Surrogate-model predictions

B2 YAg(110) on rhombohedral Ga$_2$O$_3$(01-12) / estimated r2SCAN+rVV10 (remark: this method failed a lab check: work of separation) / work of separation (WoS) 2.72 J/m2
Pnma Ni2Si(001) on Fd-3m Ti2C(110) / estimated r2SCAN+rVV10 / work of separation (WoS) 4.8 J/m2
Pnnm CuSe2(010) on P6/mmm YCo5(10-10) / estimated r2SCAN+rVV10 / work of separation (WoS) 2.92 J/m2
P63/mmc Ta4AlC3(0001) on Fm-3m BaO(100) / estimated r2SCAN+rVV10 (remark: this method failed a lab check: work of separation) / work of separation (WoS) 1.13 J/m2